A fitted model's guesses (not simulated directly).

compound; space group; system; method; remark; transition level above valence band (+1/0) [eV]
HgCd3S4; P-43m; point defect F_S; ML-hybrid DFT (HSE06); further charges may be stable; 1.66
Ba4Cu2O7; P21/c; point defect F_O; ML-r2SCAN with HSE06 band edges; further charges may be stable; 1.19
Hg2BeTe3; Cmc21; point defect I_Te; ML-hybrid DFT (HSE06); further charges may be stable; 1.18
Cs2SnI2Br4; I4/mmm; point defect I_Cs; ML-r2SCAN+rVV10 with HSE06 band edges; further charges may be stable; 0.71
SrMgAs3O2N5; P21/c; point defect Pm_Sr; ML-hybrid DFT (HSE06); "further charges may be stable; 4f levels left out"; 3.46
BaB2S4; Cccm; La on Ba's site; ML-hybrid DFT (HSE06); further charges may be stable; 2.89
Ca2SiO4; P21/c; point defect Sb_Si; ML-hybrid DFT (HSE06); further charges may be stable; 3.76
Ag2Ga2TeSe3; P-1; point defect Sr_Ag; ML-r2SCAN+rVV10 with HSE06 band edges; further charges may be stable; 1.38
ZrP2S6; P42/m; O on S's site; ML-r2SCAN with HSE06 band edges; further charges may be stable; 0.08
Mg2CdZnS4; I-42m; point defect S_i; ML-hybrid DFT (HSE06); further charges may be stable; 0.58
NbON; P21/c; point defect Vac_O; ML-hybrid DFT (HSE06); further charges may be stable; 2.43
Ca3SnSe4; Pmmm; point defect Sn_i; ML-r2SCAN+rVV10 with HSE06 band edges; further charges may be stable; 0.96
SbO(AsO4); P212121; point defect Te_Sb; ML-DD-RSH-CAM; further charges may be stable; 4.95
La2W2O9; P-1; point defect H_i; ML-DD-RSH-CAM; further charges may be stable; 4.42
SiC; P3m1; point defect B_C; ML-r2SCAN with HSE06 band edges; further charges may be stable; 0.25
wurtz-stannite Li2CdSnS4; -; point defect Vac_Sn; ML-r2SCAN with HSE06 band edges; further charges may be stable; 1.63